Provenance: each value below was estimated by a machine-learned model emulating the named method, and none was calculated or measured. Some random noise has been added.

This section concerns interstitial vanadium next to interstitial Zr in diamond-cubic Ge (Fd-3m), whose complex binding energy (> 0 is attractive) for neutral defects in surrogate HSE06 is 1.7 eV.
Note that the surrogate HSE06 E<sub>b</sub> (neutral pair from neutral constituents, > 0 is attractive) for Au on Si's site next to interstitial Ti in diamond cubic Si (Fd-3m) is 1.9 eV.
With exchange and correlation described by surrogate HSE06, the pair binding energy for neutral defects (energy cost of separating the pair) for a Se_Si-Oᵢ pair in zinc-blende Si₀.₅Ge₀.₅ (F-43m, no. 216, ordered alloy phase) is 1.1 eV.
Next is the defect in silicon-I made by adding one B atom in an interstitial position to the Bi4V cluster, where surrogate HSE06 puts the interstitial trapping energy (energy before capture minus energy after, neutral charge states throughout) at 2.1 eV.
With surrogate HSE06, the complex binding energy for neutral defects (positive means attraction) for the B_Ge-Re_Ge complex in zincblende Si0.5Ge0.5 (F-43m, alloy in an ordered configuration) is 0.05 eV.
The surrogate HSE06 data give the association energy (isolated defects minus complex) for neutral defects for Ge on Si's site next to Hf on Si's site in diamond cubic Si (Fd-3m) as 0.1 eV.
Within the surrogate HSE06 approximation, the Eb (isolated defects minus complex) for neutral defects for a substitutional sodium impurity paired with the palladium interstitial in Ge takes the value about 2.6 eV.
If surrogate HSE06 is used for the (Y_Ge + Hf_i) complex in α-germanium, the resulting E_bind for neutral defects (isolated defects minus complex) is 2.49 eV.
